crystal  functional  remark  E [GPa]
indium-germanium-arsenic glass (15 at.% In, 61 at.% Ge and 24 at.% As)  ML-r²SCAN+rVV10  a learned potential made the glass  63
Ca30.4Si13O56.5 glass  ML-r²SCAN+rVV10  a learned potential made the glass  74
indium-antimony-tellurium-selenium glass (18 at.% In, 5 at.% Sb, 51 at.% Te and 26 at.% Se)  ML-r²SCAN+rVV10  a learned potential made the glass  23
glassy nickel-cobalt-boron (57 at.% Ni, 17 at.% Co and 26 at.% B)  ML-DFT-r2SCAN  a learned potential made the glass; the modulus is about 15% above a fully relaxed glass's  151